orthorhombic lanthanum gold gallium selenide (La2AuGaSe5) [Cmc2_1, No. 36] was studied in ML-r2SCAN+rVV10, where its electron effective mass m* equals 0.31 mₑ.
amorphous SiO2/HfO2 with a mixed-oxide dipole layer (50% Ga, 50% Ho) was studied in ML-DFT (r2SCAN) (remark: a learned potential made the glass; this method failed a lab check; the HfO2 is largely crystalline), where its threshold voltage shift equals -0.146 V.
Within ML-DFT (r2SCAN), a single Zn ↔ W site swap in rhombohedral zinc tungsten oxide (Zn3WO6) [R-3, No. 148] (charge: 0) is found to have a swap energy ΔE_swap for two nearby atoms of 2.55 eV.
The (001) facet of orthorhombic aluminum hafnium nitride (AlHf5N3) [Imma, No. 74] was studied in ML-DFT (r2SCAN), where its work function φ equals 3.63 eV.
K2CuSbTe4 [Fddd] was studied in ML-r2SCAN+rVV10, where its estimated E_gap equals 0.09 eV.
Within ML-DFT (r2SCAN), VBiSiO6 [P312] (temperature: 300) is found to have an isotope-pure κph at room temperature, averaged over directions (BTE, r2SCAN) of 3.03 W m⁻¹ K⁻¹.
Within ML-r2SCAN+U+rVV10, the (010) facet of monoclinic lanthanum nickel iridium fluoride (LaNi2IrF11) [C2/m, No. 12] (from the bulk band edges) is found to have an E_vac − E_VBM of 7.20 eV.
amorphous Se-Ge-As (39 at.% Ge and 17 at.% As, balance Se) was studied in ML-r2SCAN+D3 (remark: a learned potential made the glass), where its formation energy equals -0.08 eV per atom.
LiBr(100) deposited on Rb2Se(111) was studied in ML-r2SCAN+rVV10 with HSE06 band edges, where its valence band step from Rb2Se to LiBr equals -3.28 eV.
Within ML-r2SCAN+rVV10, amorphous aluminum hafnium tantalum oxide (Al0.48Hf0.27Ta0.25O1.885) (remark: a learned potential made the glass) is found to have a density (d) of 6.58 g/cc.
Within ML-r2SCAN+rVV10, tetragonal YBiO2Br2 [P4mm, No. 99] is found to have a hole mass of 1.40 mₑ.
an orthorhombic Pd-Cr compound Pd2Cr(010) slab [Pbcn, No. 60] was studied in ML-BEEF-vdW, on RPBE's structures, where its S adsorption energy (BEEF-vdW) equals -1.84 eV.